ML-r2SCAN+rVV10 with HSE06 band edges predicts that NiMnSb(110) [F-43m] on an AlN(0001)A [P63mc] substrate (remark: this method failed a lab check) has an electron barrier height of 2.73 eV.
ML-r2SCAN+rVV10 gives Cu(111) on Al-ended Ta2AlC(0001) (211 MAX structure) (remark: this method failed a lab check) a reversible work per unit area to separate the interface into two free surfaces of 3.60 J/m².
ML-r²SCAN predicts that Sr(CoF4)F (C2/c, monoclinic) has a B0 of 68 GPa.
ML-r²SCAN predicts that Sr2MgH4F2 (C2/m, monoclinic) has a formation energy from the elements of -1.70 eV per atom.